# ML estimates for possibly hypothetical materials (not first-principles results)

With ML-r2SCAN, we obtain for TbZn2In4Ga3Ag8 in Cm a LSPR quality factor −ε′/ε″ (λ = 633 nm) of 0.86. With ML-r2SCAN, we obtain for Sr3Ca2InGa3Pd2 in P4/nmm a LSPR quality factor −ε′/ε″ (λ = 633 nm) of 0.51. Calculations on Be3AgAl4 in C2/m with ML-r2SCAN yield a LSPR quality factor −ε′/ε″ (λ = 633 nm) of 0.64. Calculations on Mg2Mn6Ga4CoIrPt3 in P63/mcm with ML-r2SCAN yield a LSPR quality factor −ε′/ε″ (λ = 633 nm) of 0.10. Calculations on CaGaRh in P4/nmm with ML-r2SCAN yield a LSPR quality factor −ε′/ε″ (λ = 633 nm) of 0.28. Calculations on Mn23Be6 in R3m with ML-r2SCAN yield a LSPR quality factor −ε′/ε″ (λ = 633 nm) of 0.01. Calculations on Tb4Pd2AuAl in R-3m with ML-r2SCAN yield a LSPR quality factor −ε′/ε″ (λ = 633 nm) of 0.24. Calculations on MgIrIn2 in Cmcm with ML-r2SCAN yield a LSPR quality factor −ε′/ε″ (λ = 633 nm) of 0.24. With ML-r2SCAN, we obtain for HfIrMg11 in C2/m a LSPR quality factor −ε′/ε″ (λ = 633 nm) of 0.40. Calculations on La4Mg5Co2 in P2/m with ML-r2SCAN yield a LSPR quality factor −ε′/ε″ (λ = 633 nm) of 0.51. With ML-r2SCAN, we obtain for Rh3Cu2Sb in P-3m1 a LSPR quality factor −ε′/ε″ (λ = 633 nm) of 0.09. Calculations on Ba2YPt3Ga4 in P-4m2 with ML-r2SCAN yield a LSPR quality factor −ε′/ε″ (λ = 633 nm) of 0.37. Calculations on YTi13Ni4N17 in Pmm2 with ML-r2SCAN yield a LSPR quality factor −ε′/ε″ (λ = 633 nm) of 0.07. Calculations on La2ZrTl2 in Ama2 with ML-r2SCAN yield a LSPR quality factor −ε′/ε″ (λ = 633 nm) of 0.11. With ML-r2SCAN, we obtain for Al3InHg3Ir in P4/mmm a LSPR quality factor −ε′/ε″ (λ = 633 nm) of 0.51. Calculations on Sc2IrPdGa4 in Amm2 with ML-r2SCAN yield a LSPR quality factor −ε′/ε″ (λ = 633 nm) of 0.10.